- Sc8Al3ZnGa3Si9Ir16 (Pmmm): ML-r2SCAN interband ε2 (1.5 eV) 18
- NaAg3Sn8P8 (P4_2/mmc): ML-r2SCAN interband ε2 (1.5 eV) 9
- La3Ni2Zr4 (C2/m): ML-r2SCAN interband ε2 (1.5 eV) 32
- Pt5Zn2Sb (I4/mcm): ML-r2SCAN interband ε2 (1.5 eV) 31
- ScGeSb (P4/nmm): ML-r2SCAN interband ε2 (1.5 eV) 21
- Sc3ZnAu2 (Pmc21): ML-r2SCAN interband ε2 (1.5 eV) 22
- Sr3Ru8Ga6 (Fmmm): ML-r2SCAN interband ε2 (1.5 eV) 23
- full-Heusler Ni2MnAl: ML-r2SCAN interband ε2 (1.5 eV) 9